Estimated by a model fitted to DFT

formula; theory; remark; work of separation [J/m²]
cubic PdCu3(110) deposited on rhombohedral Bi2Se3(0001); estimated r2SCAN+rVV10; this method failed a lab check: work of separation; 1.3
hexagonal Co(0001) deposited on B2 VTc(110); estimated r2SCAN+rVV10; -; 5
body-centered tetragonal In(110) deposited on tetragonal RbAlF4(001); estimated r2SCAN+rVV10; this method failed a lab check: work of separation; 0.2
R-3m KLaS2(0001) on C2/c LuNbO4(22-1); estimated r2SCAN+rVV10; -; 0.4
orthorhombic KCuO2(010) deposited on CsCl-type TlCl(100); estimated r2SCAN+rVV10; -; 0.5
cubic BaF2(110) deposited on orthorhombic MoO3(100); estimated r2SCAN+rVV10; -; 0.2
Al(001) on LaOCl(001) (matlockite structure); estimated r2SCAN+rVV10; this method failed a lab check: a work of adhesion's change between two substrates; 0.3
Fd-3m Ge(100) on C2/m Gd3BiO3(20-1); estimated r2SCAN+rVV10; -; 2
hexagonal Pt2B(0001) deposited on AlB2-type YSi2(10-11); estimated r2SCAN+rVV10; -; 3
bcc Mo(110) deposited on cubic ZnS(111)B; estimated r2SCAN+rVV10; this method failed a lab check: work of separation; 2.3
cubic AcH2(110) deposited on tetragonal AgInS2(101); estimated r2SCAN+rVV10; this method failed a lab check: work of separation; 1.8
rhombohedral Bi4Se3(0001) deposited on orthorhombic V3B4(001); estimated r2SCAN+rVV10; -; 2.2
Pm-3m SrMg(111) on Pm-3m ErMg(111); estimated r2SCAN+rVV10; -; 1.7
P63/mcm Zr5Ge3(10-10) on R-3m KDyS2(10-14); estimated r2SCAN+rVV10; this method failed a lab check: work of separation; 1.6
Pd(111)/Li3PO4(110) (lithiophosphate structure); estimated r2SCAN+rVV10; this method failed a lab check: a work of adhesion's change between two substrates; 0.7
α-Po(100) deposited on L12 HfIr3(100); estimated r2SCAN+rVV10; -; 2.6